LaLuO3/SrSnO3 on BaHf0.75Ti0.25O3(001) by an ML model of a dielectric-dependent hybrid with spin–orbit coupling (remark: this method failed a lab check) → valence-band edge of LaLuO₃ above that of SrSnO₃ 1.0 eV
β-(In₀.₂₅Ga₀.₇₅)₂O₃/β-(Al₀.₁₂₅Ga₀.₈₇₅)₂O₃ heterojunction grown on β-Al₀.₅Ga₁.₅O₃(2̄01) by an ML model of a dielectric-dependent hybrid with spin–orbit coupling (remark: this method failed a lab check) → valence-band edge of β-In₀.₅Ga₁.₅O₃ above that of β-Al₀.₂₅Ga₁.₇₅O₃ 0.4 eV
SrZr0.25Sn0.75O3/KTaO3 on La0.5Bi0.5GaO3(001) by an ML model of a dielectric-dependent hybrid with spin–orbit coupling (remark: this method failed a lab check) → valence-band edge of SrZr₀.₂₅Sn₀.₇₅O₃ above that of KTaO₃ -0.3 eV
PbZr₀.₂₅Ti₀.₇₅O₃/Sr₀.₅Ca₀.₅TiO₃ heterojunction grown on NdScO₃(001) by an ML model of a dielectric-dependent hybrid with spin–orbit coupling (remark: this method failed a lab check) → valence-band edge of PbZr₀.₂₅Ti₀.₇₅O₃ above that of Sr₀.₅Ca₀.₅TiO₃ 0.8 eV
AgTaO₃/PbZrO₃ heterojunction grown on SrTiO₃(001) by an ML model of a dielectric-dependent hybrid with spin–orbit coupling (remark: this method failed a lab check) → valence-band edge of AgTaO₃ above that of PbZrO₃ -0.3 eV
SrZr0.25Ti0.75O3/Ba0.5Pb0.5TiO3 on Ba0.5Pb0.5TiO3(001) by an ML model of a dielectric-dependent hybrid with spin–orbit coupling (remark: this method failed a lab check) → valence-band edge of SrZr₀.₂₅Ti₀.₇₅O₃ above that of Ba₀.₅Pb₀.₅TiO₃ -0.9 eV
La₀.₅Y₀.₅Al₀.₅Sc₀.₅O₃/LaGaO₃ heterojunction grown on SrGeO₃(001) by an ML model of a dielectric-dependent hybrid with spin–orbit coupling (remark: this method failed a lab check) → valence-band edge of La₀.₅Y₀.₅Al₀.₅Sc₀.₅O₃ above that of LaGaO₃ 0.0 eV
K₀.₅Na₀.₅NbO₃/Ba₀.₅Ca₀.₅TiO₃ heterojunction grown on SrTiO₃(001) by an ML model of a dielectric-dependent hybrid with spin–orbit coupling (remark: this method failed a lab check) → valence-band edge of K₀.₅Na₀.₅NbO₃ above that of Ba₀.₅Ca₀.₅TiO₃ -0.3 eV
β-Al₁.₂₅In₀.₂₅Ga₀.₅O₃/β-(Al₀.₇₅In₀.₂₅)₂O₃ heterojunction grown on β-Al₀.₇₅Ga₁.₂₅O₃(001) by an ML model of a dielectric-dependent hybrid with spin–orbit coupling (remark: this method failed a lab check) → valence-band edge of β-Al₁.₂₅In₀.₂₅Ga₀.₅O₃ above that of β-Al₁.₅In₀.₅O₃ 0.0 eV
CaSnO₃/PbHf₀.₅Ti₀.₅O₃ heterojunction grown on PrScO₃(001) by an ML model of a dielectric-dependent hybrid with spin–orbit coupling (remark: this method failed a lab check) → valence-band edge of CaSnO₃ above that of PbHf₀.₅Ti₀.₅O₃ -1.7 eV
PbHf₀.₂₅Ti₀.₇₅O₃/Ba₀.₅Pb₀.₅HfO₃ heterojunction grown on LaYO₃(001) by an ML model of a dielectric-dependent hybrid with spin–orbit coupling (remark: this method failed a lab check) → valence-band edge of PbHf₀.₂₅Ti₀.₇₅O₃ above that of Ba₀.₅Pb₀.₅HfO₃ 0.5 eV
β-Al₁.₂₅In₀.₂₅Ga₀.₅O₃/β-Al₁.₅In₀.₂₅Ga₀.₂₅O₃ heterojunction grown on β-Al₀.₂₅Ga₁.₇₅O₃(2̄01) by an ML model of a dielectric-dependent hybrid with spin–orbit coupling (remark: this method failed a lab check) → valence-band edge of β-Al₁.₂₅In₀.₂₅Ga₀.₅O₃ above that of β-Al₁.₅In₀.₂₅Ga₀.₂₅O₃ 0.1 eV